Output of a DFT surrogate for known or invented materials:

1L-InSe supported on ZrC (100)
functional: ML-r2SCAN+rVV10 with HSE06 band edges
remark: this method failed a lab check
electron barrier: 0.10 eV